ML-r²SCAN gives GaN (000-1) covered by NbH2 an interfacial energy per unit area (γ_int) of -0.10 J m⁻².
ML-r2SCAN+rVV10 predicts that Fm-3m Au(111) on R-3 Mo3Te4(10-11) (remark: this method failed a lab check) has an interface separation energy of 1.01 J m⁻².
ML-r²SCAN gives the a-SiO2/a-HfO2 interface with B–Cs oxide interlayer (cation ratio 75:25) (remark: a learned potential made the glass; this method failed a lab check; the HfO2 is largely crystalline) a ΔVt of -0.968 V.
ML-r2SCAN+rVV10 with HSE06 band edges predicts that Ag on Nb's site in Cs2AgNbS4 (Fddd) (remark: further charges may be stable) has a (+1/0) level relative to the valence band maximum of 0.50 eV.
ML-r²SCAN predicts that a (110)-oriented Al3 B1 C1 surface (Pnma, #62) has a surface energy γ of 1.84 J m⁻².
ML-r2SCAN+rVV10 gives monolayer ZrS3 on Ta2Se a work per unit area to rigidly separate the interface of 0.35 J m⁻².
ML-r2SCAN+rVV10 gives tetragonal TiAl (101) grown on rhombohedral ZnSnF6 (01-12), fit 2 (remark: this method failed a lab check) an interface separation energy of 2.54 J m⁻².
ML-r2SCAN+rVV10 predicts that CoAl (110) deposited on SiO2 (001) (α-cristobalite structure) (remark: this method failed a lab check) has a work of interfacial separation per unit area of 1.96 J m⁻².
ML-r²SCAN gives the a-SiO2/a-HfO2 interface with Ra–Li oxide interlayer (cation ratio 75:25) (remark: a learned potential made the glass; this method failed a lab check; the HfO2 is largely crystalline) a ΔVt of -1.177 V.
ML-HSE06 + spin-orbit coupling predicts that In0.25Al0.75As/GaP on AlP(001) (remark: this method failed a lab check) has a conduction band offset E_c(second layer) − E_c(first layer) of 0.40 eV.
ML-r²SCAN predicts that a (101)-oriented Al2 V3 W3 surface (Pmm2, #25) has a workfunction of 4.29 eV.
ML-r²SCAN predicts that Al9 B1 Ca1 Hf1 O18 (P6_3/m, #176) has a bulk modulus B_0 of 220 GPa.
ML-r²SCAN predicts that Bi2 La1 Mn1 O11 Ru1 (P3m1, #156) has a predicted E_gap of 0.06 eV.
ML-r²SCAN predicts that the (10-11) surface of Li4Y3ScO8 (P63/mmc) has an IP of 4.76 eV.
ML-r2SCAN+rVV10 gives a (011)-oriented Bi2 Hf1 Nb1 surface (Amm2, #38) a workfunction of 4.31 eV.
ML-r2SCAN+rVV10 predicts that Ga (010) deposited on HfO2 (001) (baddeleyite structure) (remark: this method failed a lab check) has a work of interfacial separation per unit area of 0.98 J m⁻².
ML-r²SCAN gives a (21-30)-oriented Ru4 Zn3 surface (P6_3/m, #176) a surface energy γ of 1.96 J m⁻².
ML-r2SCAN+rVV10 with HSE06 band edges gives monoclinic CaGa4O7 (110) covered by cubic CaTe (100), fit 2 a valence band offset E_v(film) − E_v(substrate) of 3.04 eV.
ML-r2SCAN+rVV10 predicts that a (301)-oriented Ga8 Na1 Rb3 Rh8 surface (I4/mmm, #139) has a workfunction of 3.04 eV.
ML-r2SCAN+rVV10 predicts that CoAl (110) deposited on AlN (10−10) (wurtzite type) (remark: this method failed a lab check) has a work of interfacial separation per unit area of 2.36 J m⁻².
ML-HSEsol predicts that Ca7 Cd1 Sb16 Sn8 (I-4, #82) has a formation energy from the elements of -0.38 eV/atom.
ML-r²SCAN gives the (110) facet of potassium tetrathiovanadate(V) (I-42m, #121) an IP of 4.65 eV.
ML-HSE06 + spin-orbit coupling predicts that an In0.8125Ga0.1875As0.8125P0.1875/AlAs1−xSbx (x = 0.3125) heterostructure, coherently strained to (110)-oriented InP (remark: this method failed a lab check) has a valence band offset E_v(first layer) − E_v(second layer) of 0.12 eV.
ML-r2SCAN+rVV10 gives rhombohedral SrCN2 (01-12) grown on tetragonal MgGeAs2 (001) (remark: this method failed a lab check) an interface separation energy of 0.72 J m⁻².